# Values estimated by a neural network for real and hypothetical materials (not first-principles results)

Q: What does ML-r2SCAN meta-GGA give for Hf3Th2B2N6 (C2/m, No. 12)?
A: The shear modulus G is 146 GPa.

Q: What does ML-r2SCAN+rVV10 give for Cd3(SbO4)2 (P-421m, No. 113)?
A: The shear modulus G is 42.2 GPa.

Task: estimate the ML-DFT (PBEsol) result for La3Zr2Sn9 (Immm).
Answer: shear modulus G 37.5 GPa

Q: What does ML-r2SCAN meta-GGA give for Y5Ni2 (C2/c)?
A: The shear modulus G is 18.0 GPa.

Q: What does ML-r2SCAN meta-GGA give for RbTmO2 (R-3m, No. 166)?
A: The shear modulus G is 57 GPa.

Task: estimate the ML-r2SCAN meta-GGA result for SrH2 (Fm-3m, No. 225).
Answer: shear modulus G 25.5 GPa

Q: What does ML-r2SCAN+rVV10 give for SrScO2 (P21/m, No. 11)?
A: The shear modulus G is 57 GPa.

Q: What does ML-DFT (PBEsol) give for Ti4MoS2O2 (I4/m, No. 87)?
A: The shear modulus G is 87 GPa.

Q: What does ML-r2SCAN meta-GGA give for Li3Sr3GaAs4 (P63mc, No. 186)?
A: The shear modulus G is 31.6 GPa.

Q: What does ML-r2SCAN meta-GGA give for Li8Ca4In8Ag (P-4m2)?
A: The shear modulus G is 22.1 GPa.

Task: estimate the ML-r2SCAN meta-GGA result for Hf12Nb6Ga2Mo2RuW (P63/mcm).
Answer: shear modulus G 53 GPa

Task: estimate the ML-r2SCAN meta-GGA result for SrCa3Al8Si8 (P42mc).
Answer: shear modulus G 34.9 GPa